Estimates, from a fitted model

Take the ML-estimated volume per atom of Na$_4$Mo$_2$PdF$_{14}$ to be 13.50 Å³ per atom.
Quick answer: Mn2Cu2GeSe6 has a room-temperature ML-estimated average atomic volume of 23 Å^3.
RT ML-estimated volume per atom of tetragonal Na$_2$MnSi$_2$Se$_6$ (I4/mcm): 25.6 Å³
Panel (b): CsEuSnS$_4$, room-temperature ML-estimated volume per atom 29.7 Å³ per atom.
Among its properties, DySi2Pt has an ML-estimated average atomic volume of 17.46 Å³.
The ML-estimated atomic volume of Mn$_7$Ru is 12.18 Å³.
We take the ML-estimated volume per atom of barium pyroborate to be 15.04 Å³.
In addition, the ML-estimated average volume per atom of ScAs2K4NO7 is 16.3 Å³.
Br3IO4Rb4Sr shows an ML-estimated volume per atom of around 28.4 Å³.
# ML-estimated average atomic volume of DyAl$_2$BrO$_4$: 13.52 Å³
The ML-estimated average volume per atom of orthorhombic Dy$_3$Fe$_4$Ge$_4$ (Immm) is usually quoted as 18.26 Å³ per atom.
Right, the ML-estimated atomic volume Ω of Nb0.9Ta0.1Ru is 15.9 Å³.